Surrogate-model predictions

P3̄m1 Ag₂F(011̄1)/Immm V₃B₄(001)
functional: surrogate r2SCAN+rVV10
W_sep: 2.95 J m-2

P21/c Co2Al9(101) on F-43m ZnTe(110)
functional: surrogate r2SCAN+rVV10
remark: this method failed a lab check: work of separation
W_sep: 1.06 J m-2

Pm-3m PrHg(100) on R-3m B13C2(01-12)
functional: surrogate r2SCAN+rVV10
W_sep: 3.96 J m-2

P6̄2m TaN(101̄1)/Fm3̄m SrTe(100)
functional: surrogate r2SCAN+rVV10
remark: this method failed a lab check: work of separation
W_sep: 1.13 J m-2